These calculated values have been blurred a little, so none is exact

{"formula": "rock-salt MgO", "case": "V_Mg-H_i complex", "xc": "approximate HSE06", "energy gain upon v_Mg(-2) + H_i(+1) → v_Mg–H_i(-1) [eV]": 2.64}
{"formula": "4H-SiC", "sg": "P63mc", "case": "Cl on C's site next to P on C's site", "xc": "approximate HSE06", "stabilization energy of the pair in Cl_C(-1) + P_C(+1) + e⁻ → Cl_C–P_C(-1) [eV]": 0.21}